Estimated by a model fitted to DFT

crystal, symmetry, system, method, result
zinc-blende GaAs, -, fluorine substituting for arsenic paired with a phosphorus atom occupying an arsenic site, surrogate HSE06, binding energy (positive if they attract) (Fermi level at the valence band's top) 0.11 eV
HfSiO4, I41/amd, Fe at an interstitial site paired with a vacancy on the O sublattice at nearest-neighbour distance, surrogate HSE06, neutral binding energy 1.2 eV
α-Al2O3, -, 1NN complex of the Cl-on-O substitution with S at a site normally held by O, ML-HSE06, complex binding energy with E_F at mid-gap 0.36 eV
hexagonal La2O3, -, Cl at an O site paired with a Sn atom occupying a La site, ML-HSE06, binding energy for all-neutral constituents 2.74 eV
m-HfO2, -, one Te atom in place of a host O atom with one Ba atom in place of a host Hf atom as its nearest neighbour, ML-estimated HSE06, association energy for Ba_Hf(0) + Te_O(+2) → Ba_Hf–Te_O(+2) 3.62 eV
wurtzite BeO, -, first-neighbour pair formed by W substituting for Be and interstitial Cu, ML-predicted HSE06, energy gain upon W_Be(-1) + Cu_i(-1) → W_Be–Cu_i(-2) 2.3 eV
4H-SiC, P63mc, first-neighbour pair formed by Pt at a site normally held by C and As on the Si sublattice, ML-HSE06, fixed-charge binding energy for As_Si(+1) + Pt_C(+2) → As_Si–Pt_C(+3) -0.57 eV
zircon (ZrSiO4), -, P on O's site next to Se on O's site, ML-predicted HSE06, binding energy (positive if they attract) (between neutral defects) 0.64 eV
MgO, Fm-3m, substitutional C on the O site adjacent to the Zr-on-Mg substitution, ML-estimated HSE06, binding energy (positive if they attract) (Fermi level at the conduction band's bottom) 0.96 eV
diamond-cubic Ge, -, P on Ge's site next to interstitial Cr, ML-HSE06, binding energy (positive if they attract) (Fermi level at the conduction band's bottom) 0.27 eV
wurtzite GaN, -, complex of a single Ge atom replacing Ga and the Zn-on-Ga substitution at nearest-neighbour separation, surrogate HSE06, binding energy (attraction positive) for Ge_Ga(+1) + Zn_Ga(-1) → Ge_Ga–Zn_Ga(0) 0.52 eV
cuprite Cu2O, -, silicon at a copper site paired with a cobalt atom at an interstitial site, surrogate HSE06, binding energy of the pair in charge state 0 1.04 eV
2H-WSe2, -, Nb_W-Ta_W complex, ML-predicted HSE06, binding energy (positive if they attract) (between neutral defects) -0.2 eV
ceria (CeO2), Fm-3m, Li at an interstitial site with the Sn_Ce substitutional defect as its nearest neighbour, ML-HSE06, neutral-state association energy 0.81 eV
bixbyite Y2O3, -, complex of C at a site normally held by O and the Ca_Y substitutional defect at nearest-neighbour separation, surrogate HSE06, reaction energy gain for C_O(+4) + Ca_Y(-1) → C_O–Ca_Y(+3) 1.76 eV
α-quartz SiO2, -, nearest-neighbor pair of Zn substituting for Si and a Ca_Si substitution, ML-HSE06, binding energy of the pair in charge state -1 2.12 eV
"In0.5Ga0.5As, with In and Ga in alternate (001) planes (the real alloy is mostly random)", -, Ti atom occupying an In site paired with a Li interstitial, estimated HSE06, binding energy (positive if they attract) (Fermi level at the valence band's top) -0.36 eV
silicon, -, Fe interstitial next to a Fe interstitial, surrogate HSE06, fixed-charge binding energy (q = 0) 0.35 eV
diamond, -, "nearest-neighbor pair of an extra, interstitial Na atom and a C atom at an interstitial site", ML-estimated HSE06, fixed-charge binding energy (q = 0) 3.21 eV
HfZrO4, Pc, "K occupying one Hf site and substitutional Al on the Hf site on neighbouring sites, an ordered alloy", ML-predicted HSE06, fixed-charge binding energy (q = 0) 1.84 eV
bixbyite Sc2O3, -, 1NN complex of a single Li interstitial with Ni substituting for Sc, estimated HSE06, pair binding energy (Ni_Sc(-1) + Li_i(+1) → Ni_Sc–Li_i(0)) 0.78 eV
bulk 2H-MoS2, -, nearest-neighbor pair of the S vacancy and Sc substituting for Mo, ML-estimated HSE06, binding energy at E_F = the conduction band's bottom -0.22 eV
anatase (TiO2), -, H_i defect as a nearest neighbour of the Be_Ti substitutional defect, ML-HSE06, E_B (neutral) 2.96 eV
wurtzite AlN, -, B on Al's site next to Nb on Al's site, ML-predicted HSE06, binding energy (positive if they attract) (between neutral defects) 0.41 eV
α-quartz GeO2, P3121, F_O-Na_Ge complex, ML-HSE06, binding energy at E_F = the host's own trapped hole's level 0.73 eV
zinc-blende BAs, -, single H interstitial directly beside substitutional Y on the B site, estimated HSE06, fixed-charge binding energy (q = +1) 0.78 eV
bixbyite In2O3, -, one Hf atom in place of a host In atom directly beside Ca substituting for In, ML-estimated HSE06, binding energy of the 0 complex 0.54 eV
zinc-blende SiGe, -, "Sb replacing a Ge atom beside In at a Ge site, an ordered alloy", surrogate HSE06, E_B (neutral) 1.38 eV
romarchite (SnO), -, molybdenum replacing a tin atom beside silver in place of one tin atom, surrogate HSE06, binding energy (positive if they attract) (Ag_Sn(-1) + Mo_Sn(+2) → Ag_Sn–Mo_Sn(+1)) 0.63 eV
β-Ga2O3, -, nearest-neighbour pair of a vacant Ga site and the V_Ga defect, ML-HSE06, binding energy in the neutral charge state 1.65 eV
rutile SnO2, -, Cl atom at an interstitial site beside substitutional C on the O sublattice, ML-predicted HSE06, binding energy in the neutral charge state 2.17 eV
β-Si3N4, -, N vacancy immediately neighbouring an empty N lattice site, ML-predicted HSE06, binding energy of the complex formed via v_N(+1) + v_N(+1) → v_N–v_N(+2) -0.17 eV